| crystal | symmetry | functional | onset of direct absorption at 1 per μm [eV] |
|---|---|---|---|
| K3RbSb2Zn2 | Pm | ML-r²SCAN shifted to the HSE06 gap | 1.58 |
| B2O10SeSr4 | Cc | ML-r²SCAN shifted to the HSE06 gap | 5.19 |
| Li2SiTe3 | Cmc21 | ML-r²SCAN+rVV10 shifted to the HSE06 gap | 2.42 |
| Mn3Rb2Cl8 | C2/m | ML-r²SCAN+U+rVV10 shifted to the HSE06 gap | 5.74 |
| Cs2MgSe2 | Ibam | ML-r²SCAN+rVV10 shifted to the HSE06 gap | 3.71 |
| AsBa6P3 | R3 | ML-r²SCAN+rVV10 shifted to the HSE06 gap | 1.67 |
| As2S3Si3 | P42/mnm | ML-r²SCAN shifted to the HSE06 gap + SOC | 2.36 |
| Ag3Li5Na6Se2Te6 | P4/nmm | ML-r²SCAN shifted to the HSE06 gap | 1.48 |
| Bi3Sb13Zn8 | P1 | ML-r²SCAN+rVV10 shifted to the HSE06 gap | 0.97 |
| BaCdSiTe4 | I222 | ML-r²SCAN+rVV10 shifted to the HSE06 gap | 2.31 |
| Ca5OSSb2 | P4/mmm | ML-r²SCAN+rVV10 shifted to the HSE06 gap | 1.78 |
| Br2EuH6N2 | C2/m | ML-r²SCAN+rVV10 shifted to the HSE06 gap | 3.09 |